Formula; Symmetry; Method; Remark; Result
Zn3Co3NiIrRh12; P4/mmm; ML-r2SCAN; -; estimated bandgap 0.00 eV
HgGeTe; P3m1; ML-r²SCAN+rVV10; without LO-TO splitting; top zone-centre optical mode 156 1/cm